monoclinic In8PtSi2 (C2/m, No. 12) by ML-r2SCAN -> bulk resistivity × electron mean free path 16.8 ×10⁻¹⁶ Ω m²
RhZnAuAl (F-43m) by ML-r2SCAN -> bulk resistivity × electron mean free path 7.8 ×10⁻¹⁶ Ω m²
monoclinic RhAu6Al2 (C2/m, No. 12) by ML-r2SCAN -> bulk resistivity × electron mean free path 13.7 ×10⁻¹⁶ Ω m²
monoclinic Sr2InSnN (P21/m, No. 11) by ML-r2SCAN+rVV10 -> bulk resistivity × electron mean free path 402 ×10⁻¹⁶ Ω m²
Ta3Mo8Ir (P3m1) by ML-r2SCAN -> bulk resistivity × electron mean free path 13.1 ×10⁻¹⁶ Ω m²
ScHf7N10 (P1) by ML-r2SCAN -> bulk resistivity × electron mean free path 37.8 ×10⁻¹⁶ Ω m²
tetragonal Ac4La2Cu12Si3Sb9 (P-4m2, No. 115) by ML-r2SCAN -> bulk resistivity × electron mean free path 38.2 ×10⁻¹⁶ Ω m²
tetragonal V4Fe5Ir (P4/mmm, No. 123) by ML-r2SCAN -> bulk resistivity × electron mean free path 10.9 ×10⁻¹⁶ Ω m²